Estimates, from a fitted model

# ML-estimated E_g [electron volts]; ML-estimated formation enthalpy [eV/atom]; ML-estimated heat conductivity [W/(m K)]; ML-estimated optical dielectric constant; ML-estimated Debye temperature [kelvin]
P₀.₀₁TePb₀.₉₉ 0.32, -0.36, 2.0, 32.2, 167
CsCe0.03Eu0.97Br3 [Pnma] 2.85, -2.28, 0.69, 2.79, 131
Na₃ScSe₃ 2.20, -1.51, 1.7, 4.69, 246
Al₀.₆₉Sc₀.₃₁N 4.69, -1.73, 11, 4.94, 756
Cs₂MgSe₈Si₃ [P2₁2₁2₁, no. 19] 2.92, -1.02, 0.62, 4.43, 162
LiCaSb [Pnma] 1.35, -1.03, 2.8, 9.2, 303
Na₀.₇₅K₀.₂₅Cl 8.25, -2.17, 3.9, 2.32, 288
K₀.₆Li₀.₄BiS₂ 0.97, -0.79, 0.75, 8.4, 217
OC₉N₃Cl₅ 2.27, 0.07, 2.6, 3.39, 200
Nd₄P₃S₄ 1.38, -1.90, 2.1, 9.0, 322
Mg0.14Mn0.86SnN2 1.72, -0.28, 9, 7.3, 465
Cu₃NbS₂.₆₆Se₁.₃₄ 2.32, -0.67, 2.9, 6.0, 278
BaPrAgS₃ 2.45, -1.87, 1.0, 6.0, 248
Dy₃Ag₆PS₅Cl₁₀ 2.92, -1.33, 0.32, 4.47, 176
Nb2Se8.92O0.08 1.02, -0.54, 1.5, 8.4, 172
In₀.₀₈Ga₀.₉₂As₀.₇P₀.₃ 1.68, -0.44, 7.9, 10.3, 350
BaTe0.8Se0.2 3.09, -2.08, 3.0, 5.3, 176
Cd₀.₅In₂.₂₅Ag₀.₂₅Te₂O₂ 1.01, -1.01, 1.0, 7.6, 188
Li₂Ga₂GeS₄.₈Se₁.₂ 3.36, -0.97, 2.3, 4.93, 293
PrCuSeO [P4/nmm, no. 129] 2.69, -2.14, 2.2, 7.0, 274
Cd₀.₉₉Bi₀.₀₁O 2.47, -1.32, 6.8, 5.3, 339
Tl2Ag2GeS4 2.09, -0.35, 0.35, 6.9, 157
As₂H₅O₉Sc 5.39, -1.67, 2.3, 2.75, 396
CsTb₂NiO₄ 2.02, -2.81, 1.9, 4.06, 294